Neural-network predictions for possibly hypothetical materials.

Task: estimate the ML-r²SCAN result for Fr2NaCuF6 (Fm-3m, #225).
Answer: E_coh per atom 3.74 eV per atom

Task: estimate the ML-r²SCAN result for SrPd6SiP3 (P-6m2, #187).
Answer: E_coh per atom 4.42 eV per atom

Task: estimate the ML-r²SCAN result for Nb15VSe16 (I-4m2, #119).
Answer: E_coh per atom 5.28 eV per atom

Q: What does ML-r²SCAN give for VFe7Pd3Rh2 (Imm2, #44)?
A: The E_coh per atom is 4.77 eV per atom.

Task: estimate the ML-r2SCAN+rVV10 result for Ca3Pd2Cd9 (Immm, #71).
Answer: E_coh per atom 2.31 eV per atom

Task: estimate the ML-r2SCAN+rVV10 result for Te3As14Ir8W12Se38 (P2_1/m, #11).
Answer: E_coh per atom 4.64 eV per atom

Task: estimate the ML-r²SCAN result for Ca3PdAg2In3 (P-62m, #189).
Answer: E_coh per atom 3.10 eV per atom

Task: estimate the ML-r²SCAN result for MgRhAl2 (Cmcm).
Answer: E_coh per atom 4.21 eV per atom

Task: estimate the ML-r²SCAN result for Ca2Sn15Ge3Pd6 (Fm-3m, #225).
Answer: E_coh per atom 3.70 eV per atom

Task: estimate the ML-r²SCAN result for Hf3Ti2Zn5P10 (P2/m).
Answer: E_coh per atom 4.27 eV per atom

Task: estimate the ML-r²SCAN result for MgMnNi6 (P-6m2, #187).
Answer: E_coh per atom 4.21 eV per atom

Task: estimate the ML-r²SCAN result for Ca6Y4FeAgSO13 (P4/nmm, #129).
Answer: E_coh per atom 5.99 eV per atom